Rough figures, taken from calculations and perturbed at random

At the approximate DFT-HSE06 level, C on O's site next to Mg on Hf's site in HfO2 (space group Pca21) (remark: the host may rearrange around C_O(+4)) shows an association energy for (C(O)–Mg(Hf))^2+ from C(O)^4+ + Mg(Hf)^2- (energy cost of separating the pair) of 3.13 eV.